compound	symmetry	case	theory	remark	defect formation energy of the 0 charge state for E_F at the valence band edge [eV]
FSSr	Cmce, No. 64	H at an interstitial site (Hᵢ), in the growth that favours it most	ML-r2SCAN with HSE06 band edges	further charges may be stable	1.8
ClOSc	Pmmn, No. 59	Se atom occupying a Cl lattice site (SeCl), in the growth that favours it most	ML-r2SCAN+rVV10 with HSE06 band edges	further charges may be stable	1.4
ordered Mg₀.₅Zn₀.₅Se	P4̄m2, No. 115	Er atom occupying a Zn lattice site (ErZn), in the growth that favours it most	ML-r2SCAN+rVV10 with HSE06 band edges	further charges may be stable	2.1
BaFSbZn	P4/nmm, No. 129	Sb vacancy (VSb), in the growth that favours it most	ML-r2SCAN with HSE06 band edges	further charges may be stable	1.5
Al₃Fe₈Ga₃Li₆Se₁₀Te₁₂	P1̄, No. 2	F atom occupying a Te lattice site (FTe), in the growth that favours it most	ML-r2SCAN+rVV10 with HSE06 band edges	further charges may be stable	2.0
MnRb₂SnTe₃	P4̄m2, No. 115	Rb self-interstitial (Rbᵢ), in the growth that favours it most	ML-r2SCAN+rVV10 with HSE06 band edges	further charges may be stable	2.1
LaO₄Sb	P2₁/c, No. 14	C atom occupying an O lattice site (CO), in the growth that favours it most	ML-r2SCAN with HSE06 band edges	further charges may be stable	6.2
MgCd3S4	P-43m	Li on Cd's site, in the growth that favours it most	ML-r2SCAN+rVV10 with HSE06 band edges	further charges may be stable	1.3
ZnInGaO4	R3m	Dy on In's site, in the growth that favours it most	ML-r2SCAN with HSE06 band edges	further charges may be stable	0.6
Ba₂Se₂SnTe₂	P2₁/m, No. 11	Sn vacancy (VSn), in the growth that favours it most	ML-r2SCAN+rVV10 with HSE06 band edges	further charges may be stable	1.8
Rb2HfS3	P21/m	F on S's site, in the growth that favours it most	ML-r2SCAN+rVV10 with HSE06 band edges	further charges may be stable	1.1
C₄H₆N₈O₄	Fdd2, No. 43	Sb atom occupying a N lattice site (SbN), in the growth that favours it most	ML-r2SCAN with HSE06 band edges	further charges may be stable	2.2
Cu₂Se₃Si	Cc, No. 9	Nb atom occupying a Si lattice site (NbSi), in the growth that favours it most	ML-r2SCAN with HSE06 band edges	further charges may be stable	1.8
Bi₄P₆Se₁₈	P1̄, No. 2	Br atom occupying a Se lattice site (BrSe), in the growth that favours it most	ML-r2SCAN+rVV10 with HSE06 band edges	further charges may be stable	1.3
Ba₂HfO₆Zr	Cm, No. 8	Zr-on-Hf antisite (ZrHf), in the growth that favours it most	ML-r2SCAN with HSE06 band edges	further charges may be stable	0.1
CCa₂S₄	Pnma, No. 62	S self-interstitial (Sᵢ), in the growth that favours it most	ML-r2SCAN with HSE06 band edges	further charges may be stable	0.9